{"formula": "CaBaLiRbH6", "sg": "F-43m, #216", "xc": "ML-DFT (r2SCAN)", "r2SCAN electronic dielectric constant": 3.57}
{"formula": "Tl2PbW2O8", "sg": "R-3m", "xc": "ML-hybrid DFT (HSE06)", "ε_∞": 4.11}
{"formula": "SrZnTeO6", "sg": "P-31c, #163", "xc": "ML-hybrid DFT (HSE06)", "ε_∞": 3.34}
{"formula": "Sc2La2Sr2O7S", "sg": "Cmmm, #65", "xc": "ML-DFT (r2SCAN)", "ε_∞": 4.45}
{"formula": "Cr2TiZrLa2Sr2O12", "sg": "P-1, #2", "xc": "ML-hybrid DFT (HSE06)", "ε_∞": 4.79}
{"formula": "MoTe5O18", "sg": "P-3, #147", "xc": "ML-DFT (r2SCAN)", "ε_∞": 4.93}
{"formula": "NaSbBrF3", "sg": "P1, #1", "xc": "ML-hybrid DFT (HSE06)", "ε_∞": 2.74}
{"formula": "La2Sr3Ge3O12", "sg": "R32, #155", "xc": "ML-hybrid DFT (HSE06)", "ε_∞": 3.19}
{"formula": "TaTiMgNaO6", "sg": "R3, #146", "xc": "ML-hybrid DFT (HSE06)", "ε_∞": 4.10}
{"formula": "SiSnSe2S2", "sg": "I2_13, #199", "xc": "ML-DFT (r2SCAN)", "r2SCAN electronic dielectric constant": 5.23}
{"formula": "Zr5La2O13", "sg": "P2_1, #4", "xc": "ML-hybrid DFT (HSE06)", "ε_∞": 4.23}
{"formula": "CuSeCl5", "sg": "C2, #5", "xc": "ML-r2SCAN+U+rVV10 and HSE06", "ε_∞": 4.47}